formula	symmetry	system	method	remark	result
Ra2SnO4	I4/mmm	O vacancy	ML-HSE06	further charges may be stable	E(+/0) - E_VBM 2.67 eV
cubic InP(110) on top of cubic Li2Te(111)	-	-	ML-r2SCAN+rVV10 with HSE06 band edges	-	Ev(InP) - Ev(Li2Te) 0.13 eV
rhombohedral NiBr2(0001) with an α-Al(100) overlayer	-	-	ML-r2SCAN+rVV10	this method failed a lab check	interfacial work of separation 0.30 J/m2
bcc Ca	-	dilute Cu solute	ML-r²SCAN	-	solution enthalpy referenced to the pure solute element 0.72 eV
CdTe/HgxMg1−xTe (x = 0.1875) heterojunction on a (110) Zn0.6875Cd0.3125Te substrate	-	-	ML-HSE06 with spin–orbit coupling	this method failed a lab check	Ec(Hg0.1875Mg0.8125Te) - Ec(CdTe) 0.39 eV
RhSi/Cd2SeTe(110) Schottky junction	-	-	ML-r²SCAN	-	interfacial energy 1.28 J/m2
BiSb2O5	P2/c	-	ML-r2SCAN+rVV10	-	estimated bandgap energy 2.32 eV
1L-GaS on a Cu(111) electrode	-	-	ML-r2SCAN+rVV10	-	unrelaxed separation energy per unit area 0.61 J/m2
ReO3/β-Ga2O3(100) Schottky junction	-	-	ML-r2SCAN with HSE06 band edges	this method failed a lab check	n-type Schottky barrier height 2.19 eV
CaSc4Ga5	P4/mmm, No. 123	-	ML-r²SCAN	-	compression modulus 71 GPa
MnBe3Zn6Cd2Se12	C2/c, No. 15	Se-site vacancy (V(Se))	ML-r2SCAN with HSE06 band edges	further charges may be stable	E(0/-) - E_VBM 2.27 eV
Ho2V6Bi6Pd	Cmce	-	ML-r²SCAN	4f levels left out	estimated bandgap energy 0.00 eV
MgZrAl	P4mm, No. 99	neutral Zr-site vacancy (V(Zr)), zirconium chemical potential at its upper limit	ML-r²SCAN	-	defect formation energy 2.20 eV
PtYCu	Immm, No. 71	-	ML-r²SCAN	-	estimated bandgap energy 0.00 eV
PbBr2(001) surface	Pnma, No. 62	from the bulk band edges	ML-HSE06	-	ionization potential (IP) 6.93 eV
InFeCo2O5	Fdd2, No. 43	-	ML-r2SCAN+U and HSE06	-	static k value 12.3
monolayer PtSe2 on In(101)	-	-	ML-r2SCAN+rVV10	-	unrelaxed separation energy per unit area 0.56 J/m2
ThGa2	P6/mmm, No. 191	-	ML-r²SCAN	-	ρ(300 K) 37.5 μΩ-cm
HfNI (2L)	-	-	ML-r2SCAN+rVV10	this method failed a lab check	work of adhesion 0.277 J/m2
Be5Au on AlGaSb2(001)	-	-	ML-r2SCAN with HSE06 band edges	this method failed a lab check	n-type Schottky barrier height 0.46 eV
SrMg2Si2	I4/mmm	(001) surface	ML-r²SCAN	-	workfunction 2.68 eV
Rb2GeO3	C2/m, No. 12	-	ML-HSE06	-	optical dielectric constant 2.57
BaEuGe2O6	P4/mmm, No. 123	-	ML-HSE06	-	estimated bandgap energy 0.05 eV
Be2TiO4(110) surface	C2/c, No. 15	-	ML-r²SCAN	-	surface energy per unit area 1.07 J/m2